# Predictions of a model fitted to DFT for materials that may not exist (not calculations)

ML-r2SCAN meta-GGA predicts that Sr8ZnAl2 [C2/m] has a root-mean-square Fermi velocity of 2.60 ×10⁵ m/s.